Estimates, from a fitted model

ML-estimated elastic constant C44 [GPa]
Ni₁.₅₄Ti₀.₄₆ 90
In₀.₁₆₁₇Al₀.₃₇₇₃Nb₃Te₄ 42
Ir0.92Te0.08O2 [P42/mnm] 100
InGaF₆ 50
Ag₀.₉₇Au₀.₀₃ 46
Rb₅NdNi₂F₁₂ 20
cubic LaCu [Pm-3m] 19
cubic Cr₃Sb₇ [Im-3m] 42
Zr₃P 66
CaNiAl4Ge2 [R-3m] 49
Co₀.₈₅Mn₀.₁₅O 75
Be₆Ge₃H₄O₁₄ 55
Cr0.98Pt0.02 [Fm-3m] 100
LiOsGe5 55
LaPS₄ 21
Ni0.46Mn0.54 110
CS 1.3
Ti₅As₃ 62
cubic MgBr₂O₆ [Pa-3] 18
Zr₀.₈₂La₀.₁₈O₁.₉₀₉ 72
BAs0.03P0.97 [F-43m] 190
cubic Cs₂SBr₆ [Fm-3m] 9
LuGe₃ 51
Co₀.₀₄Te₀.₉₆O₂ 23